Rough figures, taken from calculations and perturbed at random.

Our approximate r2SCAN with HSE06 band edges estimate of the Schottky barrier Φn for Cu on β-Ga2O3(100) (remark: this method failed its lab check) is 0.92 eV.
The metastable ε(0/−) − Ev obtained with approximate r2SCAN for Na on Zn's site next to a vacancy of Zn in wurtzite ZnO (P63mc) (remark: the host may rearrange around Na_Zn–v_Zn(0)) is about -0.49 eV.
The short answer is that the approximate r2SCAN energy change on moving the impurity from bulk germanium to the interface for a substitutional Al impurity (Ge or Si site) at the Ge-on-Si(111) interface (areal density 1.95 × 10¹⁴ cm⁻²) is 0.0 eV.
We consider a vertical MoTe₂/WSe₂ heterostructure of monolayers, for which the approximate r2SCAN+rVV10 with HSE06 band edges barrier height for electrons going from the bottom layer to the top layer is about -0.1 eV.
With approximate r2SCAN with HSE06 band edges, the Schottky barrier Φn for Y3Si5 on InP(110) (remark: this method failed a lab check: a barrier's change between two contacts on one III–V crystal; this method failed a lab check: a barrier's change between two nitrides or other such compounds on Si or Ge) is -0.44 eV.
For a system consisting of a vertical HfS₃/BiITe heterostructure of monolayers (remark: this method failed a lab check: barrier for holes), the approximate r2SCAN+rVV10 with HSE06 band edges barrier height for holes going from the bottom layer to the top layer is about 0.54 eV.
Applied to a film of largely disordered Hf₃Pt on ZrO₂ (remark: a learned potential made the glass), approximate r2SCAN gives the unrelaxed work of separation as about 4.48 J m⁻².
The predicted W_sep for I4/mmm NbGa3(001) on C2/m As2Te3(001) (remark: this method failed a lab check: work of separation), using approximate r2SCAN+rVV10, is 1.99 J m⁻².
The approximate HSE06 Ec − ε(+/0) for lithium at an interstitial site neighboring a substitutional aluminum impurity at the silicon site in alpha-quartz silica is 7.48 eV.
This section concerns a native oxygen interstitial neighboring hydrogen at an interstitial site in HZO (No. 7, chemically ordered alloy), whose ε(+/−) − Ev in approximate r2SCAN is 1.4 eV.
When tin at a substitutional site neighboring selenium at a substitutional site in c-silicon is treated with approximate HSE06, the Ec − ε(+/0) is about 0.03 eV.
The approximate r2SCAN value of the energy change on moving the impurity from bulk silicon to the interface for S substituting for Ge or Si at the Si₀.₅Ge₀.₅/Si(110) heterointerface (areal density 1.19 × 10¹⁴ cm⁻²) (remark: the alloy is an ordered stand-in) is -0.1 eV.
The interfacial segregation energy relative to bulk AlN that approximate r2SCAN assigns to O substituting for N at the AlN/GaN(0001) heterointerface (areal density 2.85 × 10¹⁴ cm⁻²) is about -0.4 eV.
Based on approximate HSE06, the max. ETS over solute jumps for vacancy-assisted diffusion of substitutional sulfur on oxygen sites in bixbyite yttrium oxide (q=0) (remark: At the highest saddle the closed shell isn't the lowest electronic state) is estimated at about 2.24 eV.
System: Zn on Al's site next to a vacancy of Al in wurtzite AlN (P63mc) (remark: Zn_Al–v_Al can rearrange into a lower defect; v_Al can rearrange into a lower defect); functional: approximate HSE06; pair binding energy (neutral defects, positive means attraction): 0.66 eV.
If approximate r2SCAN is used for a substitutional tantalum impurity at the zirconium site neighboring a substitutional nitrogen impurity at the oxygen site in monoclinic zirconia (remark: N_O–Ta_Zr(+6) may not be converged), the resulting ε(6+/5+) − Ev is -0.4 eV.
